Estimated by a model fitted to DFT

With estimated r2SCAN+rVV10, we obtain for a MoP(10-10)/Nb3B4(001) stack a W_sep of 5 J/m^2.
With estimated r2SCAN+rVV10, we obtain for a ThN(100)/MgI2(01-11) stack (remark: this method failed a lab check: work of separation) a W_sep of 0.7 J/m^2.